Surrogate-model predictions

Compound; Functional; Remark; Work of separation [J/m²]
tetragonal BaZrN₂(001) with a fcc Cu(100) overlayer; surrogate r2SCAN+rVV10; this method failed a lab check: work of separation; 1.01
Cr(110) on SrMoO4(001) (scheelite structure); surrogate r2SCAN+rVV10; this method failed a lab check: a work of adhesion's change between two substrates; 1.52
rock-salt KH(100) with a cubic Pd₁₃Te₃(100) overlayer; surrogate r2SCAN+rVV10; this method failed a lab check: work of separation; 1.23
chalcopyrite-type CuPN₂(100) with a bcc Mo(111) overlayer; surrogate r2SCAN+rVV10; this method failed a lab check: work of separation; 4.16
rhombohedral SbI₃(0001) with a monoclinic V₂O₅(001) overlayer; surrogate r2SCAN+rVV10; -; 0.21
tetragonal Si₃Ge(110) [diamond structure (100)] with a rhombohedral NaScO₂(0001) overlayer; surrogate r2SCAN+rVV10; -; 1.61
cubic C(110) with a cubic FeNi₃(100) overlayer; surrogate r2SCAN+rVV10; this method failed a lab check: work of separation; 4.69
D03 Fe₃Si(110) with a hexagonal Mo₂GaC(0001) overlayer; surrogate r2SCAN+rVV10; -; 5.23
Pm-3m PdCu3(100) on I4/mcm Ni2B(101); surrogate r2SCAN+rVV10; -; 3.7
R-3m Bi4Se3(0001) on F-43m BeSe(100); surrogate r2SCAN+rVV10; this method failed a lab check: work of separation; 0.34
fcc Au(111) with a bcc Nb(111) overlayer; surrogate r2SCAN+rVV10; -; 3.78
fcc Cu(100) with an anti-ThCr2Si2-type Gd₂BiO₂(001) overlayer; surrogate r2SCAN+rVV10; -; 2.25